# Neural-network predictions for real and hypothetical materials (not first-principles results)

We ran ML-r2SCAN with HSE06 band edges on the Si_Ti defect in tetragonal Zr3TiO8 [I-42m, tetragonal] (at the defect's most favorable μ limit) (remark: further charges may be stable) and found that its formation energy with Fermi level at valence band top (charge +1) is -0.42 eV.

When the H_i defect in monoclinic SrMgB2O5 [P2_1/c, monoclinic] (at the defect's most favorable μ limit) is calculated with ML-r2SCAN with HSE06 band edges (remark: further charges may be stable), the formation energy with Fermi level at valence band top (charge +1) is -1.75 eV.

When the S_Cl defect in rhombohedral Mg2BrCl3 [R-3m, rhombohedral] (at the defect's most favorable μ limit) is calculated with ML-r2SCAN+rVV10 with HSE06 band edges (remark: further charges may be stable), the formation energy with Fermi level at valence band top (charge +1) is 0.69 eV.

We ran ML-r2SCAN with HSE06 band edges on the O_F defect in trigonal SrMgZnF6 [P-31c, trigonal] (at the defect's most favorable μ limit) (remark: further charges may be stable) and found that its formation energy with Fermi level at valence band top (charge +1) is 0.81 eV.